Machine-learning estimates, not calculations

Task: estimate the ML-predicted r²SCAN+rVV10 result for trigonal CaZn<sub>2</sub>P<sub>2</sub> (10-11) with a cubic ScPt (110) overlayer (remark: this method failed a lab check: work of separation).
Answer: interfacial work of separation 1.4 J/m²